# Neural-network predictions for known or invented materials

According to ML-r²SCAN, the (112) surface of tungsten monoboride (No. 141) has an energy of hydrogen adsorption with the regularized-restored SCAN (r²SCAN) functional of -0.17 eV.
According to ML-r²SCAN, the (101) surface of AuBaHfZr (No. 62) has a vacuum work function of 2.59 eV.
At the ML-DD-RSH-CAM level, fluorine on the selenium site in scandium(III) selenide (No. 70) (remark: further charges may be stable) shows a (0/+) defect level above the top of the valence band of 1.68 eV.
At the ML-r2SCAN with HSE06 band edges level, Li on Mg's site in Mg2Ti3O8 (P63mc) (in the growth that favours it most) (remark: further charges may be stable) shows an E<sub>form</sub> (E<sub>F</sub> at midgap) of 0.57 eV.
According to ML-r2SCAN with HSE06 band edges, C vacancy in GeC (R3m) (in the growth that favours it most) (remark: further charges may be stable) has an E<sub>form</sub> (E<sub>F</sub> at midgap) of 3.10 eV.
At the ML-r²SCAN level, Ge<sub>2</sub>OSr<sub>4</sub> (No. 12) shows a compression modulus of 40.2 GPa.
According to ML-r²SCAN, Al<sub>5</sub>Hf<sub>4</sub>Si<sub>5</sub>Zr<sub>6</sub> (No. 186) has an E<sub>f</sub> of -0.74 eV/atom.
According to ML-r2SCAN+U, the molybdenum–zinc anti-site defect pair in tetragonal MoO<sub>6</sub>Sr<sub>2</sub>Zn (charge: 0) has a defect formation energy E<sub>form</sub> of a closely spaced antisite pair of 2.05 eV.
According to ML-r²SCAN, the (100) surface of C<sub>3</sub>GaHf<sub>6</sub> (No. 11) has a vacuum work function of 4.06 eV.
According to ML-GGA-PBEsol, CoPt<sub>6</sub>Rh (No. 123) has a room-temperature resistivity of 12.2 uOhm cm.
At the ML-r2SCAN+rVV10 level, monolayer PbI2 on Ag(111) shows an unrelaxed separation energy per unit area of 0.40 J m⁻².
According to ML-GGA-PBEsol, HfNbMo6 (Cm) has a room-temperature resistivity of 7.2 uOhm cm.
At the ML-r2SCAN+rVV10 level, Cu(111) on TiO2(001) (brookite structure) (remark: this method failed a lab check) shows a work of separation of 0.97 J m⁻².
At the ML-r²SCAN level, the (130) surface of Rh<sub>3</sub>Te<sub>2</sub> (No. 63) shows a surface energy γ of 0.71 J m⁻².
At the ML-r²SCAN level, melt-quenched amorphous Ti<sub>0.6</sub>Zr<sub>0.3</sub>Si<sub>0.1</sub>O<sub>2</sub> (remark: a learned potential made the glass) shows a static dielectric constant of 23.7.
At the ML-r2SCAN+rVV10 and PBEsol+U level, Rb2MnSnTe4 (Fddd) shows a static dielectric constant of 10.1.
According to ML-r2SCAN+U, Cs3Sc(AsO4)2 (Cmme) has an effective hole mass of 6.8 m₀.
According to ML-r2SCAN, quasi-harmonic to first order, La<sub>2</sub>PtSi (No. 38) has a direction-averaged linear expansion coefficient α<sub>L</sub>(300 K) computed with the r2SCAN functional of 10.7 ×10⁻⁶ K⁻¹.
At the ML-r2SCAN+rVV10 level, cubic Mg<sub>3</sub>NF<sub>3</sub>(100) with a rock-salt LiF(100) overlayer (remark: this method failed a lab check) shows a work of separation of 1.01 J m⁻².
According to ML-r2SCAN+U+rVV10, Cl<sub>18</sub>K<sub>4</sub>Mg<sub>5</sub>V<sub>2</sub> (No. 57) has an effective hole mass of 37 m₀.
According to ML-r2SCAN+rVV10 with HSE06 band edges, hexagonal Nb<sub>5</sub>N<sub>6</sub>(10-12)/cubic Rb<sub>2</sub>O(111) (remark: this method failed a lab check) has an n-type Schottky barrier height of 0.52 eV.
At the ML-r2SCAN+rVV10 level, orthorhombic Rh<sub>2</sub>S<sub>3</sub>(100) with a hexagonal LaSeF(10-10) overlayer (remark: this method failed a lab check) shows a work of separation of 0.59 J m⁻².
According to ML-r2SCAN+rVV10, Ga(010) on PtCoO2(11−20) (delafossite structure) (remark: this method failed a lab check) has a work of separation of 2.30 J m⁻².
According to ML-r²SCAN, a-SiO<sub>2</sub>/a-HfO<sub>2</sub> (Tm oxide layer, 10.9×10¹⁴ cations cm⁻²) (remark: a learned potential made the glass; this method failed a lab check; the HfO2 is largely crystalline) has a gate threshold voltage shift of -0.244 V.